Estimates, from a fitted model

# ML-estimated volume per atom [Å^3]; ML-estimated highest phonon frequency [cm⁻¹]
ordered Cs0.5Rb0.5Cl is 36 125
K3Na2LiWO6 is 15.4 806
Cd(BeAs)2 is 16.8 478
O6Ni20P13 is 11.6 505
Mo4Tl8N2O13 (P-1) is 19.2 979
LaFe12N6 is 10.9 647
Br4KPr is 34 177
IrMo2 is 15.0 266
SrGeSe3 is 28 307
Ce8O15Sb2 is 16.2 574
SrGa0.95Al0.05SiH is 19.1 1188
LaCr0.94Mn0.06HO5 is 13.0 1802
CuF6Zr is 14.5 676
CrSiZr is 15.8 392
ErGa4Ni2 is 15.5 283
SiTaZr is 17.7 381